Estimates for ideal, clean interfaces

compound, method, remark, result
tetragonal Ni3P(100)/cubic CoSi(100) interface, ML-predicted r2SCAN+rVV10, -, ideal work of separation (W_sep) 3.61 J m⁻²
monoclinic MoTe2(001)/orthorhombic CsS(101) interface, ML-predicted r2SCAN+rVV10, this method failed a lab check: work of separation, ideal work of separation (W_sep) 0.26 J m⁻²
cubic Cs(111)/cubic Ni3Si(111) interface, ML-predicted r2SCAN+rVV10, -, ideal work of separation (W_sep) 1 J m⁻²
Mg(0001) on top of PtCoO2(01−12) (delafossite type), ML-predicted r2SCAN+rVV10, "this method has passed no lab check, and failed one on pairs that react", separation work 2.65 J m⁻²
cubic Au(100)/orthorhombic Ag2SeO4(001) interface, ML-predicted r2SCAN+rVV10, this method failed a lab check: work of separation, ideal work of separation (W_sep) 1.03 J m⁻²
trigonal Ta2C(01-11)/orthorhombic YScO3(100) interface, ML-predicted r2SCAN+rVV10, this method failed a lab check: work of separation, ideal work of separation (W_sep) 1.96 J m⁻²
cubic CuAu3(100)/orthorhombic IrGe(001) interface, ML-predicted r2SCAN+rVV10, -, ideal work of separation (W_sep) 2.71 J m⁻²
Im-3m Na(110) on P21/c SrBiO3(010), ML-predicted r2SCAN+rVV10, this method failed a lab check: work of separation, ideal work of separation (W_sep) 1.91 J m⁻²
Cu3Au(111) on top of WSi-terminated W5Si3(110) (W5Si3 type), ML-predicted r2SCAN+rVV10, "this method has passed no lab check, and failed one on pairs that react", separation work 3.69 J m⁻²
CuPd(110) on MgWO4(−111) (wolframite structure), ML-predicted r2SCAN+rVV10, this method failed a lab check: a work of adhesion's change between two substrates, separation work 0.92 J m⁻²
Pnma TiB(101) on P63/mmc TiSe(10-10), ML-predicted r2SCAN+rVV10, -, ideal work of separation (W_sep) 2.62 J m⁻²
In(101) on top of PdSi(011) (MnP type), ML-predicted r2SCAN+rVV10, "this method has passed no lab check, and failed one on pairs that react", separation work 1.64 J m⁻²